According to ML-r2SCAN, Ti alloyed with Sc (T = 900 K) has a GB segregation free energy of -0.11 eV.

According to ML-r2SCAN, Al alloyed with Zr (T = 900 K) has a GB segregation free energy of -0.42 eV.

According to ML-r2SCAN, Cu alloyed with Br (T = 900 K) has a GB segregation free energy of -1.09 eV.

According to ML-r2SCAN, Cu alloyed with Be (T = 800 K) has a GB segregation free energy of -0.40 eV.

According to ML-r2SCAN, Al alloyed with Cl (T = 850 K) has a GB segregation free energy of -1.39 eV.

At the ML-r2SCAN level, Fe in Ir at 600 K shows a GB segregation free energy of -0.16 eV.

At the ML-r2SCAN level, Pd alloyed with Y (T = 600 K) shows a GB segregation free energy of -0.44 eV.

At the ML-r2SCAN level, Ti in Ir at 850 K shows a GB segregation free energy of -0.20 eV.

At the ML-r2SCAN level, Al alloyed with W (T = 800 K) shows a GB segregation free energy of -0.35 eV.

At the ML-r2SCAN level, Pt in Co at 700 K shows a GB segregation free energy of -0.30 eV.

At the ML-r2SCAN level, W alloyed with Tl (T = 650 K) shows a GB segregation free energy of -1.88 eV.

At the ML-r2SCAN level, Al alloyed with Ir (T = 850 K) shows a GB segregation free energy of -0.62 eV.

At the ML-r2SCAN level, Ni alloyed with Ir (T = 550 K) shows a GB segregation free energy of -0.21 eV.

According to ML-r2SCAN, Ti alloyed with Ba (T = 500 K) has a GB segregation free energy of -0.63 eV.

At the ML-r2SCAN level, Cr in Co at 400 K shows a GB segregation free energy of -0.22 eV.

According to ML-r2SCAN, Au alloyed with Al (T = 900 K) has a GB segregation free energy of -0.28 eV.

According to ML-r2SCAN, Fe in Al at 550 K has a GB segregation free energy of -0.35 eV.

At the ML-r2SCAN level, Mo alloyed with Ru (T = 450 K) shows a GB segregation free energy of -0.99 eV.

According to ML-r2SCAN, W alloyed with Pt (T = 900 K) has a GB segregation free energy of -1.70 eV.

At the ML-r2SCAN level, Co alloyed with Mo (T = 500 K) shows a GB segregation free energy of -0.28 eV.

At the ML-r2SCAN level, Tl in Ni at 800 K shows a GB segregation free energy of -0.96 eV.

At the ML-r2SCAN level, Mo alloyed with Cl (T = 900 K) shows a GB segregation free energy of -2.19 eV.

According to ML-r2SCAN, Rh alloyed with Pd (T = 500 K) has a GB segregation free energy of -0.24 eV.

At the ML-r2SCAN level, Al alloyed with I (T = 400 K) shows a GB segregation free energy of -1.81 eV.